Approximate values: calculated results with some random noise added.

When a film of largely disordered Zr₃Pt on a-HfO₂, with 2 interfacial O atoms per nm² (remark: a learned potential made the glass) is treated with approximate DFT-r2SCAN, the unrelaxed work of separation is 3.72 J/m^2.
Next is the Rh(111)/ML PtTe₂ junction, where approximate r2SCAN+rVV10 puts the unrelaxed work of separation W_sep at 2.47 J/m^2.
Checked the approximate r2SCAN+rVV10 unrelaxed work of separation W_sep for the TiTe₂/ML ZrNCl junction and got about 0.18 J/m^2.
The entry for a film of largely disordered Zr₃Zn on a-HfO₂ (remark: a learned potential made the glass) records the approximate DFT-r2SCAN unrelaxed work of separation as about 3.31 J/m^2.
For the unrelaxed work of separation of a film of crystalline Zr₃MoC₄ on a-HfO₂, with 2 interfacial O atoms per nm² (remark: a learned potential made the glass), approximate DFT-r2SCAN yields about 3.50 J/m^2.
Density functional theory with approximate r2SCAN+rVV10 puts the unrelaxed work of separation W_sep for the Al(111)/ML SnS junction at about 0.02 J/m^2.
The entry for a film of Ir₃Ti on a-SiO₂ (remark: a learned potential made the glass) records the approximate DFT-r2SCAN unrelaxed work of separation as 0.91 J/m^2.
Note on a film of Sc₃Mo on a-Al₂O₃ (remark: a learned potential made the glass): unrelaxed work of separation with approximate DFT-r2SCAN is about 4.54 J/m^2.
With the approximate r2SCAN+rVV10 functional, the unrelaxed work of separation W_sep for the HfTe₂/ML BiOI junction works out to about 0.1 J/m^2.
We report the approximate DFT-r2SCAN unrelaxed work of separation for a film of Ag₃In on a-SiO₂ (remark: a learned potential made the glass) as about 0.38 J/m^2.
Approximate DFT-r2SCAN unrelaxed work of separation for Ta3Ca on amorphous Al2O3 (remark: a learned potential made the glass): about 1.6 J/m^2.
Approximate r2SCAN+rVV10 puts the unrelaxed work of separation W_sep for the Sb(01-12)/ML PtS₂ junction at 0.47 J/m^2.
Approximate DFT-r2SCAN | a film of W₃Ir on a-ZrO₂ (remark: a learned potential made the glass) | unrelaxed work of separation | 3.33 J/m^2
For reference, the approximate DFT-r2SCAN unrelaxed work of separation for a film of W₃Ru on a-Al₂O₃ (remark: a learned potential made the glass) is about 2.50 J/m^2.
[approximate r2SCAN+rVV10] The unrelaxed work of separation W_sep for monolayer MoSSe (Se side down) on Fe(110) is about 1.61 J/m^2.
The approximate DFT-r2SCAN value of the unrelaxed work of separation for SbW on amorphous Al2O3 (remark: a learned potential made the glass) is 0.3 J/m^2.
Result for Cr on amorphous HfO2 (remark: a learned potential made the glass), approximate DFT-r2SCAN level, unrelaxed work of separation: 2.6 J/m^2.
The approximate r2SCAN+rVV10 functional places the unrelaxed work of separation W_sep for the RuO₂(110)/ML GaS junction at about 0.1 J/m^2.
